Estimates for ideal, clean interfaces

Compound; Functional; Ideal work of separation [J/m2]
tetragonal Ti2N (110) on TiAl3-type NbGa3 (112); ML-predicted r2SCAN+rVV10; 3.5
orthorhombic BaAu2P4 (011) on hexagonal WSe2 (0001); ML-predicted r2SCAN+rVV10; 0.3